Surrogate-model predictions

crystal; method; remark; ideal work of separation [J m-2]
B1 KF(100) grown on orthorhombic Y3TaO7(010); ML-r²SCAN+rVV10; -; 0.61
La(001) on top of NaF(001); ML-r²SCAN+rVV10; this method failed a lab check: a work of adhesion's change between two substrates; 0.36
wolframite-type ZnWO4(110) grown on chalcopyrite CaGeN2(100); ML-r²SCAN+rVV10; -; 2.72
cubic Nb3Pt(111) grown on cubic Mo3Ge(111); ML-r²SCAN+rVV10; -; 5.37
cubic NaF(100) grown on orthorhombic SrSnO3(001); ML-r²SCAN+rVV10; -; 0.64
Os(0001) on top of WSi2(101); ML-r²SCAN+rVV10; this method has passed no lab check, and failed one on pairs that react; 4.71
Ir(001) on O-ended PtCoO2(0001) (delafossite structure); ML-r²SCAN+rVV10; this method has passed no lab check, and failed one on pairs that react; 2.85
cubic Ir(100) grown on hexagonal Co(10-10); ML-r²SCAN+rVV10; -; 4.81
tetragonal WSi2(110) grown on tetragonal BaTiO3(110); ML-r²SCAN+rVV10; this method failed a lab check: work of separation; 1.9
Immm RbO(011) on P-3m1 La2O3(0001); ML-r²SCAN+rVV10; -; 0.26
tetragonal Nb5Te4(100) grown on cubic Nb3Ge(100); ML-r²SCAN+rVV10; -; 1.53
I4/mmm Gd2BiO2(101) on Fm-3m Ni(110); ML-r²SCAN+rVV10; -; 2.23
hexagonal Tb(0001) grown on 6H SiC(10-10); ML-r²SCAN+rVV10; this method failed a lab check: work of separation; 4.6
TaN(10-11) (P-6m2) grown on rhombohedral PdCoO2(0001); ML-r²SCAN+rVV10; -; 5.88
P21/m Pt6Si5(001) on I41/amd CaCrO4(110); ML-r²SCAN+rVV10; this method failed a lab check: work of separation; 0.98
hexagonal Be(0001) grown on trigonal Li2CeP2(10-11); ML-r²SCAN+rVV10; this method failed a lab check: work of separation; 1.33